At the ML-r2SCAN meta-GGA level, Mn₃Al₄ (space group I4/mmm) shows a modulus of elasticity in shear of 71 GPa. At the ML-r2SCAN meta-GGA level, titanium(IV) sulfite (space group P2₁/c) shows an average lattice thermal conductivity κL at room temperature without isotope scattering (Boltzmann transport equation, r2SCAN) of 1.59 W/(m·K). According to ML-r2SCAN with HSE06 band edges, a zinc dopant on an indium site in InGaO₃ (space group P6₃/mmc) (under the most favorable growth conditions for the defect) (remark: further charges may be stable) has a defect formation energy at mid-gap of 1.76 eV. According to ML-r2SCAN meta-GGA, the (110) surface of MgAl4SiAs6 (space group I-42d) has a valence band maximum below the vacuum level of 5.57 eV.